Machine-learned estimates follow: all values approximate what the named method would give, and none is a calculation or measurement. Some random noise has been added.

The ML-predicted HSE06 hybrid DFT functional places the E_bind (positive means attraction) for neutral pair from neutral constituents for a defect pair of a substitutional Ta dopant and a Mn interstitial (Ta_Si–Mn_i) in Si-I at 1.9 eV.
We consider the fluorine interstitial held at a monovacancy with one Ga substituted in its first shell in diamond-cubic Ge (Fd-3m) (remark: all defects neutral), for which the ML-predicted HSE06 hybrid DFT binding energy of the added interstitial is 2.03 eV.
Note that the ML-predicted HSE06 hybrid DFT E_bind for neutral pair from neutral constituents (energy cost of separating the pair) for the Cr(Si)–Cu(i) pair in diamond cubic silicon (Fd-3m, no. 227) is 2.9 eV.
Property: binding energy of the complex for neutral pair from neutral constituents (positive means attraction); system: the Fᵢ-Crᵢ associate in Si (silicon); ML-predicted HSE06 hybrid DFT value: about 1.0 eV.
